Estimates, from a fitted model

ML-estimated energy gap [eV]
K4 Mn1 Si2 is 0.74
Na2 O6 Sn2 Zn1 is 3.53
TiNiW0.0252S0.0028O3 is 2.52
Cd0.9Zn0.1Sb is 0.50
K0.701Sr0.998Ce0.001P1.3O4 is 7.12
MgZn2Se3 is 3.18
In4 K4 O13 Ru2 Sn1 is 1.76
Ca1 K2 Nb2 O7 is 3.60
As3 Li1 O12 Sn2 is 4.09
CdAl3.7In0.3P4S is 2.29
Ag1 O7 Ta1 Te2 is 3.41
Sr2Ca7Si8GeN18 is 4.34
Sb1.92Ta0.08O3 is 3.00
CoPSe is 0.43
Ca0.98Sr0.02H2O2 is 6.57
Cu2MgSn0.92Ge0.08Se4 is 1.21
Al4Sn0.9Ge0.1S7 is 3.36
Nd4Eu4Si3S6O12 is 2.37
CsPdBr0.24Cl2.76 (Pnma, #62) is 1.95
Cs2Te0.97As0.03O3 is 3.88
La7O5F11 is 6.71
S0.05N0.95 is 5.51
Ge0.5Pb0.5Se is 0.79
In2 Mn1 O1 Pb1 S4 is 1.64